# Properties predicted by machine learning for possibly hypothetical materials

formula, space group, case, theory, result
orthorhombic Sr2PuH3SBr7, "Pmc2_1, orthorhombic", -, ML-r2SCAN+rVV10, shear modulus 10 GPa
cubic Y3GaP, "Pm-3m, cubic", (210) face, ML-r2SCAN+rVV10, surface energy 1.3 J/m²